- CuNi$_5$S$_8$ [F$\bar{4}$3m]: ML-r2SCAN RMS Fermi velocity 2.95 ×10⁵ m/s
- TaNiVS4 [Imma]: ML-r2SCAN+rVV10 RMS Fermi velocity 2.31 ×10⁵ m/s